Machine-learning estimates, not calculations

Task: estimate the estimated HSE06 result for a vacancy on the O sublattice in the first coordination shell of substitutional B on the Hf site in polar orthorhombic HfO2.
Answer: binding energy (positive if they attract) (B_Hf(-2) + v_O(-2) → B_Hf–v_O(-4)) 0.73 eV

Task: estimate the surrogate HSE06 result for Ba on Si's site next to Ga on Si's site in alpha-quartz SiO2 (remark: shallow levels aren't counted).
Answer: position of the -2/-3 level above the VBM 4.77 eV

Task: estimate the surrogate HSE06 result for a carbon atom at an interstitial site paired with a lithium interstitial in 4H-SiC [P63mc].
Answer: binding energy with the Fermi level at the valence band's top -0.57 eV

Q: What does ML-predicted HSE06 give for the Cd_Ga-Ta_Ga pair in wurtzite GaN [P63mc]?
A: The binding energy of the pair in charge state 0 is 0.69 eV.

Q: What does ML-HSE06 give for Sb on Si's site next to interstitial Mn in silicon?
A: The complex binding energy for total charge +2 is -0.22 eV.

Q: What does ML-HSE06 give for Sn at a site normally held by Al directly beside a single H interstitial in wurtzite AlN (remark: shallow levels aren't counted)?
A: The +2/0 thermodynamic level (from VBM) is 2.44 eV.

Q: What does ML-predicted HSE06 give for a complex of a Br_O substitution and molybdenum substituting for gallium in β-Ga2O3 [C2/m]?
A: The binding energy of the neutral pair is 0.06 eV.

Task: estimate the ML-estimated HSE06 result for the Ca-on-Ga substitution immediately neighbouring a vacancy left by a missing Ga atom in cubic GaAs.
Answer: binding energy (Fermi level at the conduction band's bottom) -0.58 eV

Q: What does estimated HSE06 give for the first-neighbour pair formed by Re at a site normally held by Zn and Sc at a site normally held by Ga in InGaZnO4 [P2/m] (an ordered alloy)?
A: The binding energy (positive if they attract) (between neutral defects) is 0.12 eV.

Task: estimate the surrogate HSE06 result for the Al-on-B substitution immediately neighbouring Ti at a site normally held by B in zinc-blende BAs.
Answer: energy released by the reaction Al_B(0) + Ti_B(+1) → Al_B–Ti_B(+1) 0.03 eV

Task: estimate the estimated HSE06 result for the Ti_Zr-Be_i pair in Hf0.5Zr0.5O2 in hafnia's polar orthorhombic form, with Hf and Zr in alternate (001) planes (remark: shallow levels aren't counted).
Answer: -1/-2 level, VBM-referenced 5.08 eV

Task: estimate the ML-estimated HSE06 result for Te on interstitial sites [0] in Al2O3 (θ-phase).
Answer: long-range migration barrier 0.39 eV

Task: estimate the ML-predicted HSE06 result for a complex of Bi on the C site and P replacing a C atom in cubic diamond (C) (remark: shallow levels aren't counted).
Answer: +1/0 transition level relative to the CBM (downward) 3.17 eV

Q: What does ML-predicted HSE06 give for Be on Si's site next to interstitial Cu in ZrSiO4 [I41/amd] (remark: shallow levels aren't counted)?
A: The ε(-1/-3) − E_V is 6.35 eV.

Q: What does ML-predicted HSE06 give for the Ca_Zr-Mg_Zr complex in monoclinic ZrO2 [P21/c]?
A: The energy lowering upon pairing, Ca_Zr(0) + Mg_Zr(0) → Ca_Zr–Mg_Zr(0) is 0.97 eV.

Task: estimate the surrogate HSE06 result for N on O's site next to Ti on Si's site in hafnon, HfSiO4.
Answer: binding energy (attraction positive) for N_O(+5) + Ti_Si(0) → N_O–Ti_Si(+5) 0.77 eV

Task: estimate the surrogate r2SCAN result for As migration by the interstitial mechanism in LaAlO3 [R-3c] (rhombohedral, charge +3).
Answer: activation energy for migration 1.95 eV

Q: What does ML-estimated HSE06 give for the 1NN complex of substitutional Te on the N site with the Hf_Si substitutional defect in β-Si3N4?
A: The charge-conserving binding energy for Hf_Si(0) + Te_N(-1) → Hf_Si–Te_N(-1) is 1.74 eV.